Surrogate-model predictions for possibly hypothetical materials

Calculations on Si₂₀.₅Sr₁₆Al₄.₅O₄₈.₉N₁₀ glass with an ML model of a learned potential yield a density of 3.44 g cm⁻³.